A fitted model's guesses (not first-principles results).

With ML-DFT-r2SCAN, we obtain for a TaAl3/InGaP2(001) Schottky contact an energy per unit interface area of 0.91 J m-2.

With ML-DFT-r2SCAN, we obtain for a dilute Ru solute in Rh (Fm-3m) a ΔH_sol (elemental solute reference) of 0.11 eV.

Calculations on a Zr2Pd/InP(110) Schottky contact with ML-DFT-r2SCAN yield an energy per unit interface area of -0.89 J m-2.

Calculations on Ge12H8N2I2F4 (P-1, #2) with ML-r2SCAN+rVV10 yield a mh* of 0.89 m_e.

With ML-DFT-r2SCAN, we obtain for ScYP2O8 (Cmmm, #65) a high-frequency dielectric constant ε∞ (r2SCAN) of 3.19.

Calculations on In2MnO4 (P-1, #2) with ML-DFT-r2SCAN yield a high-frequency dielectric constant ε∞ (r2SCAN) of 4.62.

With ML-r2SCANh, we obtain for TiCa4N4 (P-1, #2) an optical dielectric constant of 5.37.

Calculations on a-Al–Si–O–N (24.6 at.% Al, 15.1 at.% Si, 47.1 at.% O and 13.3 at.% N) with ML-r2SCAN+rVV10 (remark: a learned potential made the glass) yield a density of 2.93 g/cc.

With ML-r2SCAN+rVV10, we obtain for the ZrN(100)/single-layer PtSe2 contact an ideal work of separation (unrelaxed) of 1.64 J m-2.

Calculations on a (01-12)-oriented AlFeO3 surface (R-3, #148) with an ML model of the study of adsorption in HSE06+D4 (starting from r2SCAN's structures) yield an adsorption energy ΔE_H calculated with HSE06+D4 of -0.67 eV.

Calculations on the ZnxCd1−xTe (x = 0.3125)–Zn0.1875Cd0.5Hg0.3125Te heterointerface (substrate: CdTe(001)) with ML-HSE06 + spin-orbit coupling (remark: this method failed a lab check) yield a ΔEc (Zn0.1875Cd0.5Hg0.3125Te relative to Zn0.3125Cd0.6875Te) of -0.43 eV.

With ML-DFT-r2SCAN, we obtain for Rb3Li2Cu2F10 (P1) a mh* of 18.0 m_e.

Calculations on TiHf2O6 (C2/c, #15) with ML-DFT-r2SCAN yield a high-frequency dielectric constant ε∞ (r2SCAN) of 4.97.

With ML-DFT-HSE06, we obtain for Ta2Ba5O10 (Cmc21, #36) an optical dielectric constant of 3.67.

With ML-DFT-r2SCAN, we obtain for a Pt7Cu/Ga2AsSb(110) Schottky contact an energy per unit interface area of -0.59 J m-2.

With ML-DFT-r2SCAN, we obtain for ordered SrPd3In0.5Ga0.5 (C2/m, #12) a plasma energy of 3.39 eV.

With an ML model of the study of a defect (r2SCAN, against HSE06's band edges), we obtain for phosphorus on the selenium site in Cd2OSe (I-42d, #122) (remark: further charges may be stable) a defect formation energy for a midgap Fermi level, minimized over the allowed atomic chemical potentials of 1.30 eV.

With ML-r2SCAN+rVV10, we obtain for NpPtRbS3 (Cmcm, #63) an estimated bandgap energy of 0.00 eV.

Calculations on a fluorine monovacancy in strontium difluoride (Pnma, #62) with ML-DD-RSH-CAM (remark: further charges may be stable) yield a trap level Et − Ev (0/-1) of 9.34 eV.

Calculations on F-43m LiZnP(110) on I-42d MgSiAs2(101) with ML-r2SCAN+rVV10 with HSE06 band edges yield a ΔEv (LiZnP relative to MgSiAs2) of 0.23 eV.

With ML-r2SCAN+rVV10, we obtain for the Cu(111)/single-layer HfS2 contact an ideal work of separation (unrelaxed) of 0.96 J m-2.

With ML-r2SCAN+rVV10 with HSE06 band edges, we obtain for CaF2(111) covered by B13C2(01-12) (remark: this method failed a lab check) an n-SBH of 2.93 eV.

Calculations on ordered Ga0.75Al0.25N (Pmn21, #31) with ML-DFT-HSE06 yield an enthalpy of formation of -0.80 eV/atom.

Calculations on a-Hf–Y–Ta–O (28 at.% Hf, 2.7 at.% Y, 2.7 at.% Ta and 66.7 at.% O) with ML-r2SCAN+rVV10 (remark: a learned potential made the glass) yield a density of 9.11 g/cc.

Calculations on Ni3GeO5 (P21/c, #14) with ML-r2SCAN+U yield a B0 of 191 GPa.

Calculations on V_O migration in nickel gallium oxide (Fd-3m, #227) (ion charge: -2, path: the easiest) with ML-HSE06 on a learned potential's paths yield a migration barrier of 1.07 eV.

Calculations on FrZr2(AsO4)3 (R-3c) with ML-DFT-r2SCAN yield a B0 of 94 GPa.

Calculations on BP(110) covered by In(101), lattice match 2 with ML-r2SCAN+rVV10 with HSE06 band edges (remark: this method failed a lab check) yield an n-SBH of 1.37 eV.

With ML-r2SCAN+U and HSE06, we obtain for VRuAlO5 (Cc, #9) an optical dielectric constant of 7.05.

Calculations on Hf3Zn6Mo12C16N8 (P2/m) with ML-DFT-PBEsol yield a B0 of 277 GPa.

With ML-DFT-r2SCAN, we obtain for amorphous Si76Al24 oxynitride with 12% N (remark: a learned potential made the glass) a formation energy per atom of -2.67 eV/atom.

Calculations on a (105)-oriented PdCd4Y5 surface (P4/mmm, #123) with ML-DFT-r2SCAN yield a work function of 3.57 eV.